Note: every value here is a machine-learned estimate of the named method's result; none was calculated or measured. Some random noise has been added.

System: the B interstitial at the interface of Nb on Si(110) (remark: an idealized interface); functional: ML-predicted r2SCAN; energy of segregation (dopant at the optimal interface site minus dopant in the semiconductor): -3.3 eV.
The ML-predicted r2SCAN result for the best-site segregation energy of one Al atom in place of a host Ge atom at the junction of Ru2Si and Ge(110) (remark: an idealized interface) is -0.9 eV.
In this work, the interface segregation energy (referenced to the dopant inside the semiconductor, negative if the best interface site attracts it) for the LaSn3/Si(110) interface with N on a host lattice site (remark: an idealized interface) at the ML-predicted r2SCAN level is -4.1 eV.
We consider the B-on-Ge substitution at the boundary between Ge(111) and a film of CuGa2 (remark: an idealized interface), for which the ML-predicted r2SCAN energy of segregation (dopant at the optimal interface site minus dopant in the semiconductor) is -0.07 eV.
